Rough figures, taken from calculations and perturbed at random.

In approximate r2SCAN, the dopant energy at the interface relative to that in bulk InP associated with interfacial Te occupying As or P lattice sites in the In0.5Al0.5As/InP(001) heterostructure (sheet concentration of 0.72×10¹⁴ atoms/cm²) is 0.0 eV.
The acceptor ionization energy (0/−) for In on Si's site next to interstitial C in diamond cubic Si (Fd-3m), according to approximate HSE06, is about 0.39 eV.
This section concerns TaN(10-10) [P-62m]/B(10-11) [R-3m] (remark: this method failed a lab check: a barrier's change between two metals on one substrate), whose Schottky barrier height for electrons in approximate r2SCAN+rVV10 with HSE06 band edges is 1.1 eV.
Applied to the point defect Si_Hf in o-HfO2 (Pca21), approximate HSE06 gives the acceptor ionization energy (0/−) as 5.01 eV.
Turning to B in place of Al or Ga at the interface of Al0.25Ga0.75As on GaAs(001) (1.56×10¹⁴ per cm²), the approximate HSE06 E(dopant in Al0.25Ga0.75As) − E(dopant in GaAs) amounts to 0.01 eV.
Note that the approximate HSE06 binding energy of the complex for p-type limit, E_F = E_v (isolated defects minus complex) for the (Be_C–H_i) defect complex in cubic C (Fd-3m) is 2.6 eV.
Density functional theory with approximate HSE06 puts the migration barrier in the (0 0 1) plane for Pd migration by the interstitial mechanism in YOF (R-3m, rhombohedral, charge 0) at about 1.34 eV.
The value we adopt for the approximate HSE06 + spin-orbit coupling hole barrier from Hg0.0625Zn0.6875Cd0.25Se into Zn0.125Mg0.875S0.25Se0.75 of the junction between Hg0.0625Zn0.6875Cd0.25Se and Zn0.125Mg0.875S0.25Se0.75, coherently strained to (001)-oriented Hg0.4375Cd0.5625S is about 0.9 eV.
The lowest energy found at a separation of 3.39 Å relative to the nearest-neighbor pair (charge state -1) obtained with approximate r2SCAN for N on O's site next to Si on Ge's site in α-quartz GeO2 (P3121) is -0.55 eV.
What does approximate r2SCAN give for the migration barrier in the (0 0 1) plane of B migration by the vacancy mechanism in AlN (P63mc, wurtzite, on Al's site, paired with a vacancy of Al, charge -3)? 1.6 eV.
Note on the point defect N_O in monoclinic ZrO2 (P21/c): E(2+/−) - E_VBM with approximate HSE06 is about 1.6 eV.
Evaluating the electron barrier from AlP0.1875Sb0.8125 into InAs for the junction between AlPSb (81.25% Sb) and InAs, coherently strained to (001)-oriented GaSb with approximate HSE06 + spin-orbit coupling gives -1.16 eV.
Approximate PBE0 predicts the E_CBM - E(−/2−) for the (N_O–V_O) defect complex in bixbyite Sc2O3 (remark: at or just beyond a band edge in HSE06) to be 0.29 eV.
The bulk-to-site segregation energy that approximate HSE06 (VASP, unrelaxed, spin orbit: False) assigns to In for Si in plane 3 (site 1, with 4 Si as neighbours) at a contact of amorphous Ti0.50Si0.50 on Si, sample 11 is -0.83 eV.
For the (Si_Ga–Sn_Ga) defect complex in wurtzite GaN, the approximate HSE06 binding energy of the complex for neutral pair from neutral constituents (isolated defects minus complex) is about -0.3 eV.
Modelling β-Al1.5Ga0.5O3/β-AlGaO3 on β-Al1.5Ga0.5O3(−201) with approximate dielectric-dependent hybrid + spin-orbit coupling, one finds that the electron barrier from β-Al1.5Ga0.5O3 into β-AlGaO3 is -0.64 eV.
For the (Mg_Sc–N_O) defect complex in cubic Sc2O3, the E(3+/2+) - E_VBM at the approximate PBE0 level of theory is about 1.66 eV.
Estimated Schottky barrier height for electrons for the interface between Pd(001) and AlPO4(10−12) (approximate r2SCAN+rVV10 with HSE06 band edges): 3.7 eV.
